Surrogate-model predictions for real and hypothetical materials:

| formula | symmetry | theory | result |
|---|---|---|---|
| Bi2 Ca2 Cd14 Ir4 O27 | P-1, #2 | ML-PBEsol+U | electronic contribution to the dielectric constant 9 |
| Bi16 S5 Se4 Te15 | C2, #5 | ML-r2SCAN+rVV10 | compression modulus 30 GPa |